Calculated results with some random noise added

Formula	Space group	Case	Method	Remark	Result
rutile GeO2	-	O vacancy directly beside a vacancy on the O sublattice	approximate HSE06	v_O–v_O(+4) may not be converged	binding energy when E_F lies at the valence band's top -0.5 eV
Al2O3	R-3c	interstitial palladium diffusion, corundum, charge +2, unpaired electrons: 2	approximate r2SCAN	If the spin changes on the way, to 0 unpaired electrons, the barrier in r2SCAN could be as low as 2.42 eV; If the spin changes on the way, to 0 unpaired electrons, the barrier in HSE06 could be as low as 2.41 eV	activation energy for migration (in all three dimensions) 2.91 eV